Learned estimates of DFT results.

When LiYCu2Sb2 in P-3m1 is calculated with ML-DFT-r2SCAN, the elastic stiffness C13 is 34 GPa.

When CaSe₃ in P1̄ is calculated with ML-r2SCAN+rVV10, the elastic stiffness C13 is 21 GPa.